Machine-learning estimates, not calculations

* diamond cubic Si in Fd-3m, Re on Si's site next to interstitial Cu: ML-DFT-HSE06 (remark: shallow levels aren't counted) (+2/+3) defect level above the top of the valence band 0.02 eV
* wurtzite GaN in P63mc, Ge on Ga's site next to interstitial Be: ML-estimated DFT-HSE06 (remark: shallow levels aren't counted) (+1/+3) defect level above the top of the valence band 2.68 eV
* monoclinic HfO2 in P21/c, Nb on Hf's site next to W on Hf's site: ML-estimated DFT-HSE06 (remark: shallow levels aren't counted) (−1/0) defect level above the top of the valence band 4.49 eV
* C in Fd-3m, Si on C's site next to Sn on C's site: surrogate DFT-HSE06 (remark: shallow levels aren't counted) (+1/+2) defect level above the top of the valence band 0.2 eV
* bixbyite In₂O₃ in Ia3̄, pair made of Cu in an interstitial position and W substituting for In (Cuᵢ–W_In): estimated DFT-HSE06 (remark: shallow levels aren't counted) (+3/+4) defect level above the top of the valence band 2.09 eV